Machine-learning estimates, not calculations

At the ML-hybrid DFT (HSE06) level, interstitial Co next to interstitial Fe in monoclinic HfO2 (P21/c) shows a binding energy E_b for neutral pair from neutral constituents (positive = bound) of 0.43 eV.